Surrogate-model predictions

[estimated r2SCAN+rVV10] film of α-GaGeTe (0001) on trigonal Nd2O2S (0001): work of separation = 0.41 J/m2
[estimated r2SCAN+rVV10] P63/mmc Be(0001) on I4/mmm Ba2ZnN2(110) (remark: this method failed a lab check: work of separation): work of separation = 0.96 J/m2
[estimated r2SCAN+rVV10] film of hexagonal Ti2InN (0001) on monoclinic Co2Al9 (101): work of separation = 4.13 J/m2
[estimated r2SCAN+rVV10] film of hexagonal Ru7B3 (10-10) on trigonal PtSe2 (0001): work of separation = 1.73 J/m2
[estimated r2SCAN+rVV10] film of tetragonal Zr2Si (001) on cubic ZrN (100): work of separation = 3.17 J/m2
[estimated r2SCAN+rVV10] film of cubic HoTe (100) on hexagonal TaB2 (0001): work of separation = 2.3 J/m2
[estimated r2SCAN+rVV10] film of orthorhombic BaAg2 (121) on tetragonal ZrO2 (100) (remark: this method failed a lab check: work of separation): work of separation = 0.94 J/m2
[estimated r2SCAN+rVV10] film of tetragonal AlInAs2 (112) [zincblende (110)] on spinel ZnRh2O4 (110): work of separation = 2.81 J/m2
[estimated r2SCAN+rVV10] film of monoclinic Ga2Se3 (010) on orthorhombic Sb2S3 (101): work of separation = 0.31 J/m2
[estimated r2SCAN+rVV10] Pnma MoGe2(001) on Fm-3m PbTe(111) (remark: this method failed a lab check: work of separation): work of separation = 1.08 J/m2
[estimated r2SCAN+rVV10] film of tetragonal VNi3 (001) on tetragonal Nb3B2 (111): work of separation = 5.22 J/m2
[estimated r2SCAN+rVV10] film of orthorhombic YSi (010) on rhombohedral YOF (01-12) (remark: this method failed a lab check: work of separation): work of separation = 1.06 J/m2
[estimated r2SCAN+rVV10] Cmcm Pd3Te2(110) on Fm-3m Co(111): work of separation = 2.51 J/m2
[estimated r2SCAN+rVV10] film of η′-Cu6Sn5 (100) on rock-salt KH (110) (remark: this method failed a lab check: work of separation): work of separation = 0.91 J/m2
[estimated r2SCAN+rVV10] Fd-3m CoCr2O4(100) on Fd-3m ZnGa2O4(100): work of separation = 5.1 J/m2
[estimated r2SCAN+rVV10] P2/c ScTaO4(010) on P41212 TeO2(100): work of separation = 0.66 J/m2
[estimated r2SCAN+rVV10] P42/mnm Ti2N(110) on P3121 Te(10-10) (remark: this method failed a lab check: work of separation): work of separation = 3.39 J/m2
[estimated r2SCAN+rVV10] Fm-3m ScAs(100) on Pa-3 RuS2(100) (remark: this method failed a lab check: work of separation): work of separation = 1.67 J/m2
[estimated r2SCAN+rVV10] film of chalcopyrite CuBS2 (101) on tetragonal ZrO2 (100): work of separation = 1.11 J/m2
[estimated r2SCAN+rVV10] film of cubic TaN (100) on TiO2 (100) (P42/mnm) (remark: this method failed a lab check: work of separation): work of separation = 1.98 J/m2
[estimated r2SCAN+rVV10] film of bcc K (100) on orthorhombic SrH2 (100) (remark: this method failed a lab check: work of separation): work of separation = 0.28 J/m2
[estimated r2SCAN+rVV10] film of orthorhombic YF3 (010) on spinel MgSc2S4 (110): work of separation = 0.5 J/m2
[estimated r2SCAN+rVV10] film of trigonal Ni2In3 (01-11) on cubic Ge (100) (remark: this method failed a lab check: work of separation): work of separation = 1.88 J/m2
[estimated r2SCAN+rVV10] film of orthorhombic Cr3C2 (001) on half-Heusler LiAlGe (110) (remark: this method failed a lab check: work of separation): work of separation = 2.66 J/m2
[estimated r2SCAN+rVV10] Fm-3m Ac(110) on I41/a CaMoO4(001) (remark: this method failed a lab check: work of separation): work of separation = 1.21 J/m2
[estimated r2SCAN+rVV10] film of tetragonal MoO2 (101) on orthorhombic TaNi3 (100): work of separation = 3.11 J/m2
[estimated r2SCAN+rVV10] film of cubic LaS (100) on hexagonal SrCuAs (10-10) (remark: this method failed a lab check: work of separation): work of separation = 1.12 J/m2
[estimated r2SCAN+rVV10] film of monoclinic Pd7Se2 (001) on orthorhombic Pd3S (001): work of separation = 2.33 J/m2
[estimated r2SCAN+rVV10] film of cubic RuAl (110) on cubic Laves phase ScNi2 (111): work of separation = 4.24 J/m2
[estimated r2SCAN+rVV10] film of rhombohedral GeTe (11-20) on cubic BaZrO3 (110): work of separation = 1.01 J/m2
[estimated r2SCAN+rVV10] film of face-centered cubic Ag (100) on hexagonal ZrB2 (11-20): work of separation = 2.57 J/m2
[estimated r2SCAN+rVV10] film of tetragonal TaO2 (110) on rock-salt MgO (100) (remark: this method failed a lab check: work of separation): work of separation = 0.58 J/m2